The (111) surface of Zr7Nb2Co6W6N11 (#65) was studied in ML-DFT-r2SCAN, where its vacuum work function equals 3.7 eV.
Cs5K15Se7Cl14F34 (I4/mmm) was studied in ML-DFT-r2SCAN, where its effective mass (holes) equals 12 m_0.
amorphous Si65B13Na11Co11 oxide was studied in ML-r2SCAN+rVV10 (remark: a learned potential made the glass), where its formation energy equals -2.8 eV/atom.
MgNi7O8 (I-4) was studied in ML-DFT-r2SCAN, where its ε(0) equals 11.
Within ML-DFT-r2SCAN, the (0001) surface of Hf5In2C3 (#166) is found to have a ΔE_ads(OH) at the r²SCAN level of -3.0 eV.
amorphous 19.7Al2O3-35.4SiO2-16.3B2O3-28.6HfO2 (mol%) was studied in ML-r2SCAN with HSE06's shift (remark: a learned potential made the glass; this method failed a lab check), where its estimated optical band gap (Tauc) equals 6.2 eV.
Co(0001) in contact with CoSi2(110) was studied in ML-r2SCAN+rVV10 (remark: this method failed a lab check), where its interfacial work of separation equals 4.2 J m-2.
Within ML-DFT-r2SCAN, amorphous As12Se70Te18 (remark: a learned potential made the glass) is found to have a static k value of 14.
Within ML-PBEsol+SOC, BaWSb2 (#63) is found to have an electron-phonon resistivity at 300 K of 80 micro-ohm cm.
Within ML-r2SCAN with hybrid band edges, amorphous Zr2Ta2O9/In2AsP (remark: a learned potential made the glass; this method failed a lab check) is found to have a ΔEc (Zr2Ta2O9 minus In2AsP) of 2.4 eV.
Within ML-r2SCAN+rVV10, Zr10U5Mo3 (Cm) is found to have a formation energy of 0.0 eV/atom.
the In0.1875Al0.125Ga0.6875As0.875Sb0.125–AlGaAs (Al fraction 0.375) heterointerface (substrate: GaAs(001)) was studied in ML-HSE06+SOC (remark: this method failed a lab check), where its VBO (In0.1875Al0.125Ga0.6875As0.875Sb0.125 − Al0.375Ga0.625As) equals 0.4 eV.
Ca2FeCu2Ni4Pd (#221) was studied in ML-DFT-r2SCAN, where its plasma frequency equals 3.5 eV.
Ti3Mg2Al (#123) was studied in ML-DFT-r2SCAN, where its modulus of rigidity (G) equals 51 GPa.
Within ML-r2SCAN with HSE06 band edges, V on Ir's site in NbIrSe4 (Pna21) (in the growth that favours it most) (remark: further charges may be stable) is found to have a defect formation energy at mid-gap of 0.3 eV.
Within ML-DFT-r2SCAN, the amorphous Al2O3–crystalline TaC interface (remark: a learned potential made the glass; this method failed a lab check) is found to have an effective metal work function of 3.8 eV.
Pmn21 WTe2(001) on C2/c SrSiO3(10-1) was studied in ML-r2SCAN+rVV10 with HSE06 band edges (remark: this method failed a lab check), where its electron injection barrier equals 2.7 eV.
Within ML-DFT-HSE06, the V(N) defect in Mg2ZnN2 (#164) (remark: further charges may be stable) is found to have a charge-state transition level (+/0) referenced to the VBM of 2.1 eV.
amorphous Y48Al36Si10La6 oxide was studied in ML-DFT-r2SCAN (remark: a learned potential made the glass), where its formation energy equals -3.5 eV/atom.
Within ML-DFT-r2SCAN, Be4TeO7 (#186) is found to have an ε(0) of 7.
The (110) surface of Ni(BF4)F (#15) was studied in ML-r2SCAN+U, where its VBM depth below vacuum equals 9.4 eV.
The (105) surface of EuCo8 (#139) was studied in ML-DFT-r2SCAN, where its ΔE_ads(CO) at the r²SCAN level equals -2.0 eV.
Hg2Os2O7 pyrochlore was studied in ML-DFT-r2SCAN, where its estimated bandgap energy equals 0.0 eV.
Within an ML model of a dielectric-dependent hybrid+SOC, the SrSnO3–CaSnO3 heterointerface (substrate: PbZr0.75Sn0.25O3(001)) (remark: this method failed a lab check) is found to have a VBO (SrSnO3 − CaSnO3) of 0.1 eV.
Within ML-DFT-r2SCAN, CaAlGeN3 (#4) is found to have an ε(0) of 11.
Within ML-r2SCAN+rVV10 with HSE06 band edges, P63/mmc Mg(10-11) on P63/mmc K3As(0001) (remark: this method failed a lab check) is found to have an electron injection barrier of 0.0 eV.
Within ML-r2SCAN with HSE06 band edges, V3Rh on an InAlAs2(001) substrate (remark: this method failed a lab check) is found to have an electron injection barrier of 0.6 eV.
ZnIn4Ga (#97) was studied in ML-DFT-r2SCAN, where its plasma frequency equals 8.4 eV.
Within ML-DFT-r2SCAN, amorphous Ga33Zn30Mn22In15 oxide (remark: a learned potential made the glass) is found to have a static k value of 13.
Within ML-r2SCAN+rVV10, Y12Bi6Sb3AsAu2 (P6/mmm) is found to have a plasma frequency of 1.8 eV.
Within ML-DFT-r2SCAN, Ta4Nb2Mo5Os2W5 (#12) is found to have an estimated bandgap energy of 0.0 eV.
Within ML-DFT-r2SCAN, the (110) surface of Ag3AsO4 (P4122) (from the bulk band edges) is found to have a VBM depth below vacuum of 5.6 eV.